Ga7InO12 (P-1), bromine substitutional on oxygen by ML-HSE06 (remark: further charges may be stable) -> (0/+) CTL above the VBM 3.9 eV
Mn4Ni3O42S6Sb6 (P63/mmc) by ML-r²SCAN+U, without spin-orbit coupling, averaged at 300 K, over all directions -> ⟨mh*⟩ 12 mₑ
Si (100)–ZrFe2 interface, with interfacial La by ML-r2SCAN -> interfacial energy 1.0 J/m²
Ge4NiO9 (C2), germanium vacancy, under the most favorable growth conditions for the defect by ML-r²SCAN with HSE06 band edges (remark: further charges may be stable) -> midgap formation energy 5.9 eV
InGaAs2 (110)–BaGe interface by ML-r2SCAN -> interfacial energy -0.4 J/m²
Ag2GeS4Zn (I-4), antimony substitutional on germanium by ML-r²SCAN with HSE06 band edges (remark: further charges may be stable) -> (−/0) CTL above the VBM 1.6 eV
Rb2CaCeTe4 (P2/m) by ML-r²SCAN+rVV10 -> hole mass 1.3 mₑ
Ag4Al7In17Sb12 (P4/mmm) by ML-r2SCAN -> unscreened plasma frequency 3.6 eV